| Crystal | Space group | Method | Remark | Result |
|---|---|---|---|---|
| TaOBr2Cl | C2/m | ML-r2SCAN+rVV10 | - | estimated bandgap energy 2.60 eV |
| Ca2NbGaAs2 | P4/mmm | ML-DFT (r2SCAN) | - | bulk modulus K 63 GPa |
| ZrTiAu4 | P4/mmm | ML-DFT (PBEsol) | - | intrinsic resistivity at 300 K 31.1 μΩ-cm |
| a-As44Ge30S26 | - | ML-DFT (r2SCAN) | a learned potential made the glass | static dielectric constant 15.3 |